# ML estimates

compound  space group  method  second-order elastic constant C44 [GPa]
orthorhombic Be7Si2O11  No. 21  ML-r2SCAN meta-GGA  136.8